Compound	Symmetry	Functional	Remark	Result
amorphous Si0.59Sr0.2Al0.21O0.88N0.54	-	an ML model of a learned potential	-	density 3.16 g/cc
Ca3TaAs3O	C2	ML-HSE06 hybrid DFT	-	electronic dielectric constant 7.74
orthorhombic YHf2SbO8	Immm	ML-r2SCAN meta-GGA	-	r2SCAN-calculated ε_inf 4.18
amorphous Si66B29P5 oxide	-	ML-r²SCAN+rVV10	a learned potential made the glass	tensile modulus 48.9 GPa